CaCu5-type YCo5 (10-10)/rock-salt NdTe (100) interface / ML-r²SCAN+rVV10 (remark: this method failed a lab check) / work of separation: 2.05 J/m²
hexagonal LaZn5 (10-10)/orthorhombic CaB2O4 (101) interface / ML-r²SCAN+rVV10 (remark: this method failed a lab check) / work of separation: 0.88 J/m²
cubic CdF2 (111)/rhombohedral GaSe (0001) interface / ML-r²SCAN+rVV10 (remark: this method failed a lab check) / work of separation: 0.31 J/m²
CsCl-type PrCd (110)/rhombohedral RbDyO2 (10-14) interface, fit 2 / ML-r²SCAN+rVV10 (remark: this method failed a lab check) / work of separation: 0.86 J/m²
rhombohedral InF3 (0001)/cubic ZnS (110) interface / ML-r²SCAN+rVV10 (remark: this method failed a lab check) / work of separation: 0.69 J/m²
orthorhombic BaI2 (001)/orthorhombic Ag2SO4 (011) interface / ML-r²SCAN+rVV10 (remark: this method failed a lab check) / work of separation: 0.74 J/m²
tetragonal InGaP2 (100) [zincblende (110)]/hexagonal Zn (0001) interface / ML-r²SCAN+rVV10 (remark: this method failed a lab check) / work of separation: 0.90 J/m²
Pnma TiSi(210) on P4/mmm CoPt(001) / ML-r²SCAN+rVV10 (remark: this method failed a lab check) / work of separation: 4.08 J/m²
rhombohedral CdCN2 (01-12)/spinel ZnRh2O4 (111) interface / ML-r²SCAN+rVV10 (remark: this method failed a lab check) / work of separation: 1.46 J/m²
cubic K2SnCl6 (111)/matlockite-type PbBrF (001) interface / ML-r²SCAN+rVV10 (remark: this method failed a lab check) / work of separation: 0.26 J/m²
orthorhombic SiSe2 (110)/hcp Er (0001) interface / ML-r²SCAN+rVV10 (remark: this method failed a lab check) / work of separation: 1.97 J/m²
orthorhombic Pt3Ge2 (100)/hexagonal CdSe (0001)A interface / ML-r²SCAN+rVV10 (remark: this method failed a lab check) / work of separation: 1.36 J/m²
tetragonal XeF2 (101)/rhombohedral Ni3Se2 (10-11) interface, fit 2 / ML-r²SCAN+rVV10 (remark: this method failed a lab check) / work of separation: 0.91 J/m²
Fm-3m NdTe(100) on Fm-3m VN(100) / ML-r²SCAN+rVV10 (remark: this method failed a lab check) / work of separation: 1.08 J/m²
6H SiC (0001)B/bcc W (110) interface, fit 2 / ML-r²SCAN+rVV10 (remark: this method failed a lab check) / work of separation: 5.29 J/m²
Pnma Sr2Si(001) on Pm-3m BaSnO3(100), fit 2 / ML-r²SCAN+rVV10 (remark: this method failed a lab check) / work of separation: 2.39 J/m²
Pbcn AlTaO4(010) on P42/mnm TiO2(110) / ML-r²SCAN+rVV10 (remark: this method failed a lab check) / work of separation: 0.92 J/m²
monoclinic NbSe3 (10-2)/cubic BeSe (100) interface / ML-r²SCAN+rVV10 (remark: this method failed a lab check) / work of separation: 0.35 J/m²
P-31m BaSb2O6(11-20) on C2/c ZrMo2O8(001) / ML-r²SCAN+rVV10 (remark: this method failed a lab check) / work of separation: 1.25 J/m²
fcc Ni (100)/orthorhombic In4Se3 (100) interface / ML-r²SCAN+rVV10 (remark: this method failed a lab check) / work of separation: 2.24 J/m²
zircon-type HfSiO4 (101)/rhombohedral Al2O3 (0001) interface, fit 3 / ML-r²SCAN+rVV10 (remark: this method failed a lab check) / work of separation: 2.54 J/m²
hexagonal MoC (10-10)/cuprite Cu2O (110) interface / ML-r²SCAN+rVV10 (remark: this method failed a lab check) / work of separation: 2.20 J/m²
Im-3m K(110) on P2/c YTaO4(001), fit 2 / ML-r²SCAN+rVV10 (remark: this method failed a lab check) / work of separation: 0.48 J/m²
hexagonal Pt2B (0001)/cubic CdF2 (111) interface / ML-r²SCAN+rVV10 (remark: this method failed a lab check) / work of separation: 0.82 J/m²